A fitted model's guesses for materials that may not exist

Crystal & Symmetry & Theory & Remark & Result \\
\hline
KHf2(AsO4)3 & R-3c & ML-r2SCAN+rVV10 & - & electron band mass 0.56 m_0 \\
In0.125Ga0.875As0.125Sb0.875/In0.75Al0.25As0.0625P0.9375 on Ge(110) & - & ML-HSE06 with spin–orbit coupling & this method failed a lab check & CBO (In0.75Al0.25As0.0625P0.9375 − In0.125Ga0.875As0.125Sb0.875) 0.25 eV \\